# Output of a DFT surrogate for real and hypothetical materials

With ML-r2SCAN+rVV10, we obtain for lithium dimolybdate in Cmc21 a modulus of elasticity in shear of 39.8 GPa.
Calculations on a neutral O vacancy in Sr23MgHf4O32 in Amm2 (O-rich) with ML-DFT-r2SCAN yield a ΔE_f of 6.56 eV.
With ML-DFT-r2SCAN, we obtain for the (11-26) surface of VW2B6 in R-3m a surface energy of 2.85 J m-2.
Calculations on the rubidium cadmium nickel fluoride Rb3CdNi2F9 in P-3m1 with ML-r2SCAN+U yield a bulk elastic modulus of 74 GPa.
Calculations on Fm-3m KCl(100) on Pbca HfO2(001) with ML-r2SCAN+rVV10 with HSE06 band edges yield a valence band discontinuity ΔE_v (positive if higher in KCl) of 0.02 eV.
With ML-r2SCAN+rVV10, we obtain for amorphous Hf0.53Ba0.32Zr0.15Ox (remark: a learned potential made the glass) a formation energy of -3.59 eV atom⁻¹.
Calculations on O vacancy in Ba2Y(CO3)2F3 in Pbcn with ML-DFT-HSE06 (remark: further charges may be stable) yield a (1+/0) defect level above the top of the valence band of 3.08 eV.
With ML-r2SCAN+rVV10, we obtain for Mo3Al2C(100) [P4132]/AgCuS(010) [Cmcm] (remark: this method failed a lab check) a work of separation per unit area of 2.38 J m-2.
With ML-DFT-r2SCAN, we obtain for amorphous Se oxynitride with 39% N (remark: a learned potential made the glass) an ε(0) of 9.3.
Calculations on the titanium silver silicide Ti6Ag5Si in Pmmn with ML-DFT-r2SCAN yield a ΔE_f of -0.11 eV atom⁻¹.
With ML-DFT-r2SCAN, we obtain for the (100) surface of Be2CaLi4Si2N6 in C2/m a surface energy of 0.96 J m-2.
Calculations on the strontium hafnium telluride Sr6HfTe8 in P213 with ML-DFT-r2SCAN yield an ε_elec from r2SCAN of 6.11.
Calculations on amorphous Ge–Te–Se–S (30 at.% Ge, 21 at.% Te, 19 at.% Se and 30 at.% S) with ML-r2SCAN+rVV10 (remark: a learned potential made the glass) yield a ρ of 4.00 g/cm³.
With ML-r2SCAN+rVV10, we obtain for GaSb(110) [F-43m]/ZnO(10-10) [P63mc] (remark: this method failed a lab check) a work of separation per unit area of 0.84 J m-2.
Calculations on the Pt3Te4(0001) [R-3m]/Cu2ZnSiS4(010) [Pmn21] interface with ML-r2SCAN+rVV10 with HSE06 band edges (remark: this method failed a lab check) yield an n-type Schottky barrier of 1.75 eV.
With ML-r2SCAN+rVV10, we obtain for GaSe(0001) [P-6m2]/Al2O3(01-12) [R-3c] (remark: this method failed a lab check) a work of separation per unit area of 0.37 J m-2.
Calculations on Co8CrTi4Si16O51 in C2/c with ML-r2SCAN+U (remark: without LO-TO splitting) yield a highest optical phonon frequency at Γ of 1188 1/cm.
Calculations on the scheelite-structured PbWO4(101)–Mo(110) interface with ML-r2SCAN+rVV10 with HSE06 band edges yield an n-type Schottky barrier of 1.41 eV.
With ML-PBEsol + spin-orbit coupling, we obtain for intermetallic YPd5Al2 in I4/mmm an intrinsic resistivity at 300 K of 10.2 μΩ-cm.
Calculations on amorphous Al41La29Si18Y12 oxide with ML-DFT-r2SCAN (remark: a learned potential made the glass) yield a predicted gap with tail states of 4.32 eV.
Calculations on β-(AlxGa1−x)2O3 (x = 0.125)/β-Sc0.75In0.5Lu0.75O3 (substrate: β-Ga2O3(010)) with an ML model of a dielectric-dependent hybrid + spin-orbit coupling (remark: this method failed a lab check) yield a conduction band discontinuity ΔE_c (positive if higher in β-Sc0.75In0.5Lu0.75O3) of 1.14 eV.
Calculations on a single B ↔ Nb site swap in Nb7B4C4 in Immm (charge: 0) with ML-DFT-r2SCAN yield an energy required to interchange two atoms on nearby lattice sites of 11.07 eV.
With ML-DFT-HSE06, we obtain for the (001) surface of Mo3Sb2O14 in P-1 (from the bulk band edges) an ionization potential of 9.63 eV.
With an ML model of the study of a defect (r2SCAN+rVV10, against HSE06's band edges), we obtain for the lithium interstitial in Cd4MgCa2Ge4As10 in I-4 (remark: further charges may be stable) a defect formation enthalpy at mid-gap E_F under the growth conditions most favourable to the defect of 0.48 eV.
Calculations on a neutral gallium vacancy defect in AsBe2GaTe4 in I-42m (under gallium-rich conditions) with ML-r2SCAN+rVV10 yield a ΔE_f of 2.09 eV.
With ML-DFT-r2SCAN, we obtain for the potassium aluminum zirconium oxide K3AlZr2O7 in C2/c (remark: without LO-TO splitting) a highest optical phonon frequency at Γ of 843 1/cm.
Calculations on Ru at infinite dilution in metallic silver in P63/mmc with ML-DFT-r2SCAN yield a solution enthalpy referenced to the pure solute element of 1.97 eV.
Calculations on intermetallic Ca2CuAl7 in P4mm with ML-DFT-r2SCAN yield a plasma energy ħω_p of 4.13 eV.
Calculations on migration of the oxygen vacancy in Nd4Si2O7S3 in I41/amd (ion charge: -2, path: the easiest) with ML-HSE06 on a learned potential's paths yield a migration barrier of 0.72 eV.
Calculations on amorphous Ga–Sn–Te (34 at.% Ga, 22 at.% Sn and 44 at.% Te) with ML-r2SCAN with HSE06's shift (remark: a learned potential made the glass; this method failed a lab check) yield a predicted Tauc-plot optical bandgap of 0.60 eV.
Calculations on Sc6Mn5Pd7 in P63/mcm with ML-DFT-r2SCAN yield a predicted band gap of 0.00 eV.
With ML-r2SCAN+rVV10, we obtain for KH(110) [Fm-3m]/CsF(100) [Fm-3m] (remark: this method failed a lab check) a work of separation per unit area of 0.34 J m-2.